Compound  Method  Unrelaxed work of separation [J/m²]
IrO2 (110)–1L-SnO interface  ML-r2SCAN+rVV10  2.11